Estimates for ideal, clean interfaces

When a FeAl3Si2 (100) [Pbcn]/PtGe (001) [Pnma] stack is calculated with ML-predicted r2SCAN+rVV10, the work of separation (WoS) is 2.25 J m⁻².